two-layer PbBr2 by ML-r2SCAN+rVV10 (remark: this method failed a lab check) → work of separation 0.200 J/m²
two-layer CuF(ONa) by ML-r2SCAN+rVV10 (remark: this method failed a lab check) → work of separation 0.483 J/m²